# Values estimated by a neural network for real and hypothetical materials (not calculations)

We ran ML-DFT (r2SCAN) on Ga8Ir2Fe (C2/m) and found that its resistivity scaling figure of merit ρλ for the best axis is 21.8 ×10⁻¹⁶ Ω m².

When Cu4NaS4 (P-3m1) is calculated with ML-DFT (r2SCAN), the resistivity scaling figure of merit ρλ for the best axis is 18.1 ×10⁻¹⁶ Ω m².

We ran ML-DFT (r2SCAN) on FeZnMn2Sc4 (P4/mmm) and found that its resistivity scaling figure of merit ρλ for the best axis is 11.0 ×10⁻¹⁶ Ω m².

When Ga3Co4La2 (Cmce) is calculated with ML-DFT (r2SCAN), the resistivity scaling figure of merit ρλ for the best axis is 26.9 ×10⁻¹⁶ Ω m².

We ran ML-DFT (r2SCAN) on GaPd3 (P4/mbm) and found that its resistivity scaling figure of merit ρλ for the best axis is 12.7 ×10⁻¹⁶ Ω m².

When Pt8YLa3 (R3m) is calculated with ML-DFT (r2SCAN), the resistivity scaling figure of merit ρλ for the best axis is 24.1 ×10⁻¹⁶ Ω m².

When AuRh16Pd7ZnAl7 (P4/mmm) is calculated with ML-DFT (r2SCAN), the resistivity scaling figure of merit ρλ for the best axis is 8.0 ×10⁻¹⁶ Ω m².

We ran ML-DFT (r2SCAN) on Ru4Ca3Si4 (I4/mmm) and found that its resistivity scaling figure of merit ρλ for the best axis is 20.0 ×10⁻¹⁶ Ω m².

We ran ML-DFT (r2SCAN) on Co2Y3 (R-3c) and found that its resistivity scaling figure of merit ρλ for the best axis is 36.8 ×10⁻¹⁶ Ω m².

When As6P3Te2S (Pm) is calculated with ML-DFT (r2SCAN), the resistivity scaling figure of merit ρλ for the best axis is 24.4 ×10⁻¹⁶ Ω m².

We ran ML-DFT (r2SCAN) on GaPd (P-6m2) and found that its resistivity scaling figure of merit ρλ for the best axis is 9.6 ×10⁻¹⁶ Ω m².

When MnNbGe2 (Cmcm) is calculated with ML-DFT (r2SCAN), the resistivity scaling figure of merit ρλ for the best axis is 19.7 ×10⁻¹⁶ Ω m².

We ran ML-r2SCAN+rVV10 on Bi5Pd3Sr2 (P4/mmm) and found that its resistivity scaling figure of merit ρλ for the best axis is 16.1 ×10⁻¹⁶ Ω m².

When HfTa2BeB5 (P3) is calculated with ML-DFT (r2SCAN), the resistivity scaling figure of merit ρλ for the best axis is 14.6 ×10⁻¹⁶ Ω m².

When La3Fe4 (R-3) is calculated with ML-DFT (r2SCAN), the resistivity scaling figure of merit ρλ for the best axis is 28.5 ×10⁻¹⁶ Ω m².

We ran ML-DFT (r2SCAN) on Ru2BaAs2 (I4/mmm) and found that its resistivity scaling figure of merit ρλ for the best axis is 22.3 ×10⁻¹⁶ Ω m².

We ran ML-DFT (r2SCAN) on Mg16MnCu2SbRh2 (R3m) and found that its resistivity scaling figure of merit ρλ for the best axis is 20.8 ×10⁻¹⁶ Ω m².

When LaMgZn4BAu10 (P-3) is calculated with ML-DFT (r2SCAN), the resistivity scaling figure of merit ρλ for the best axis is 13.7 ×10⁻¹⁶ Ω m².

When Pt7Pd19Ag5Zn6 (P4/mmm) is calculated with ML-DFT (r2SCAN), the resistivity scaling figure of merit ρλ for the best axis is 9.9 ×10⁻¹⁶ Ω m².

We ran ML-DFT (r2SCAN) on Al2AuZr6 (P-4m2) and found that its resistivity scaling figure of merit ρλ for the best axis is 11.6 ×10⁻¹⁶ Ω m².

We ran ML-r2SCAN+rVV10 on CoNbTe3F2 (Pm) and found that its resistivity scaling figure of merit ρλ for the best axis is 26.3 ×10⁻¹⁶ Ω m².

When GaSr2Si3 (Pmm2) is calculated with ML-DFT (r2SCAN), the resistivity scaling figure of merit ρλ for the best axis is 12.9 ×10⁻¹⁶ Ω m².

When Si5ZnGa2 (P4/mmm) is calculated with ML-DFT (r2SCAN), the resistivity scaling figure of merit ρλ for the best axis is 15.7 ×10⁻¹⁶ Ω m².

We ran ML-DFT (r2SCAN) on Co2ScGeN (Cmcm) and found that its resistivity scaling figure of merit ρλ for the best axis is 20.1 ×10⁻¹⁶ Ω m².